Estimates, from a fitted model

# ML-estimated Debye temperature θ_D [K]; ML-estimated bulk modulus [GPa]; ML-estimated Young's modulus [GPa]
CoNi2PGe is 378 180 190
CaNi2Pt intermetallic is 290 120 140
Ru0.89Fe0.008Os0.072Ir0.03As2 is 444 160 250
praseodymium rhodium silicide PrRhSi3 is 384 120 160
Nb0.11Mo0.89B2 is 784 290 480
europium magnesium bismuth antimonide EuMg2Bi1.95Sb0.05 is 198 35 56
cubic V0.09Nb0.91 intermetallic [Im-3m, #229] is 268 170 90
YbSb2Pb is 165 52 63
NiPAlO [P4/nmm] is 437 120 150
GeCo4As2 is 353 150 170
lanthanum phosphide La3P is 200 45 68
calcium iridium antimonide Ca3Ir4Sb4 is 224 110 110
LaFePO0.9F0.1 is 360 100 130
Gd3Ge3Ir2 is 257 110 140
LaSrMgO4 is 450 110 160
LaCoGa2 is 268 80 90